| formula | space group | theory | E_form [eV per atom] |
|---|---|---|---|
| Sr3Ir3Ga8 | Immm | ML-r2SCAN | -0.53 |